Estimated by a model fitted to DFT

With estimated r2SCAN, we obtain for migration of the Ge_{Au}–V_{Au} pair in gold (Au) a migration barrier of 0.29 eV.

Calculations on Se on Si's site next to interstitial Cr in diamond cubic Si (Fd-3m) with surrogate HSE06 yield a binding energy of the complex (neutral defects, positive = bound) of 0.98 eV.

Calculations on an As-for-N substitution complexed with a B-for-Al substitution in aluminium nitride (AlN) with ML-HSE06 yield a binding energy of the complex (As_{N}^{••} + B_{Al}^{•} -> (As_{N}–B_{Al})^{•••}, positive = bound) of 2.03 eV.

Calculations on a Mg-for-Si substitution complexed with a Mn interstitial in β-trisilicon tetranitride (P63/m, #176) with ML-estimated HSE06 yield a binding energy of the complex (Mg_{Si}′′ + Mn_{i}^{••} -> (Mg_{Si}–Mn_{i})^{×}, positive = bound) of 3.2 eV.

Calculations on a B-for-Ge substitution complexed with a N-for-Si substitution in zinc-blende SiGe (ordered alloy structure) with surrogate HSE06 yield a binding energy of the complex (B_{Ge}′ + N_{Si}^{×} -> (B_{Ge}–N_{Si})′, positive = bound) of -0.11 eV.

With surrogate HSE06, we obtain for an In-for-Zr substitution complexed with an Y-for-Zr substitution in hafnium zirconate (HfZrO4) (Pc, #7) (ordered alloy structure) a binding energy of the complex (Fermi level at the host's own trapped hole's level, positive = bound) of 0.75 eV.

Calculations on a Ga-for-Ge substitution complexed with a Zn-for-Ge substitution in rutile germanium(IV) oxide with estimated HSE06 yield a binding energy of the complex (E_F at midgap, positive = bound) of -0.79 eV.

With ML-predicted HSE06, we obtain for Ar interstitial migration in gallium(III) antimonide (GaSb) (neutral) a migration barrier of 1.01 eV.